Rough figures, taken from calculations and perturbed at random.

For the n-type Schottky barrier height of the Ga2AsP(001)–Er interface (remark: this method failed a lab check: a barrier's change between two contacts on one III–V crystal; this method failed a lab check: a barrier's change between two nitrides or other such compounds on Si or Ge; 4f levels left out), approximate r2SCAN with HSE06 band edges yields 0.72 eV.
This section concerns P63/mmc Cr2AlC(0001) on P63mc CdS(0001)A (remark: this method failed a lab check: a barrier's change between two metals on one substrate), whose n-type Schottky barrier height in approximate r2SCAN+rVV10 with HSE06 band edges is about 0.22 eV.
Q: What is the approximate r2SCAN+rVV10 with HSE06 band edges n-type Schottky barrier height for TaAs(103) [I4_1md]/ZnCN2(110) [I-42d] (remark: this method failed a lab check: a barrier's change between two metals on one substrate)? A: about 3.53 eV.
Approximate r2SCAN with hybrid band edges | the interface between TiO1.71N0.19 and InAs (remark: a learned potential made the glass; this method failed its lab check) | barrier height for electrons going from the semiconductor to the insulator | about 1.6 eV
This section concerns P6/mmm TaB2(10-12) on P42/mnm ZnF2(100) (remark: this method failed a lab check: a barrier's change between two metals on one substrate), whose n-type Schottky barrier height in approximate r2SCAN+rVV10 with HSE06 band edges is about 1.0 eV.
Approximate r2SCAN+rVV10 with HSE06 band edges predicts the n-type Schottky barrier height for a Mo(110) contact to WS2 monolayer (remark: this method failed a lab check: a barrier's change between two contacts, against spectra) to be about 0.7 eV.
The approximate r2SCAN with HSE06 band edges functional places the n-type Schottky barrier height for the 6H-SiC(0001)–Zr3Cu4Si2 interface (remark: this method failed its lab check) at about 0.5 eV.
For the barrier height for electrons going from the semiconductor to the insulator for amorphous BaTiO3 on GaN (remark: a learned potential made the glass; this method failed a lab check: barrier for electrons), the approximate r2SCAN with hybrid band edges value is about 1.98 eV.
Entry for the interface between B0.8Dy0.2O1.5 and 4H-SiC (remark: a learned potential made the glass; this method failed a lab check: barrier for electrons; 4f levels left out): approximate r2SCAN with hybrid band edges barrier height for electrons going from the semiconductor to the insulator = about 2.38 eV.
The short answer is that the approximate r2SCAN with HSE06 band edges n-type Schottky barrier height for the AlGaSb2(110)–In interface (remark: this method failed a lab check: a barrier's change between two contacts on one III–V crystal; this method failed a lab check: a barrier's change between two nitrides or other such compounds on Si or Ge) is about 0.7 eV.
In approximate r2SCAN+rVV10 with HSE06 band edges, the n-type Schottky barrier height associated with Pd4S(100) [P-42_1c]/LaCuOSe(101) [P4/nmm] (remark: this method failed a lab check: a barrier's change between two metals on one substrate) is 2.02 eV.
The approximate r2SCAN with HSE06 band edges functional places the n-type Schottky barrier height for Nb3Pt on AlAs(110) (remark: this method failed its lab check) at about -0.2 eV.
Using approximate r2SCAN with HSE06 band edges, we find that the n-type Schottky barrier height for the 3C-SiC(100)–RuAl interface (remark: this method failed its lab check) is 0.51 eV.
Modelling an Al(110) contact to PdSe2 monolayer (remark: the sheet didn't stay whole; this method failed a lab check: a barrier's change between two contacts, against spectra) with approximate r2SCAN+rVV10 with HSE06 band edges, one finds that the n-type Schottky barrier height is about 0.52 eV.
The short answer is that the approximate r2SCAN with HSE06 band edges n-type Schottky barrier height for CaSn3 on O-terminated diamond(111) (remark: this method failed its lab check) is 3.9 eV.
If approximate r2SCAN+rVV10 with HSE06 band edges is used for a Cu(111) contact to SnSe2 monolayer (remark: this method failed a lab check: a barrier's change between two contacts, against spectra), the resulting n-type Schottky barrier height is -0.67 eV.
